These calculated values have been blurred a little, so none is exact

approximate HSE06 predicts that a single Al atom replacing Si with P substituting for C as its nearest neighbour in 4H-SiC [P63mc] has a E_B (neutral) of 3.56 eV.
approximate HSE06 predicts that the Pt_Si substitutional defect and the Te-on-Si substitution side by side in diamond cubic Si has a binding energy (positive if they attract) (Pt_Si(-1) + Te_Si(+1) → Pt_Si–Te_Si(0)) of 1.68 eV.
approximate HSE06 gives a nearest-neighbor pair of a Zr_Hf substitution and Lu replacing a Hf atom in monoclinic HfO2 a binding energy in the neutral charge state of -0.12 eV.